Machine-learning estimates, not calculations

## Fd-3m Ge(110) on P4/nmm PrOBr(001)
surrogate r2SCAN+rVV10 results
work of separation (WoS): 0.3 J m⁻²

## ZrIr3(100) on a Ti3InN(100) substrate
surrogate r2SCAN+rVV10 results
work of separation (WoS): 5.1 J m⁻²